ML estimates for materials that may not exist

CoNbN (P3m1) by ML-r²SCAN => absolute DOS spin polarization at EF 6.6 %
Ba2SiSb6 (C2/c) by ML-r2SCAN+rVV10 and r2SCAN => ⟨ħω_LO⟩ 13.6 meV